{"formula": "BaTiO3–Ca0.5Pb0.5Sn0.5Ti0.5O3 heterointerface, (001) orientation, at the in-plane lattice constant of NaTa0.5Sb0.5O3", "xc": "an ML model of a dielectric-dependent hybrid+SOC", "remark": "this method failed a lab check", "electron barrier from the first layer into the second [eV]": 1.2}
{"formula": "(100)-oriented AgZrSbSe4 surface", "sg": "#91", "xc": "ML-r2SCAN", "surface energy [J/m²]": 0.3}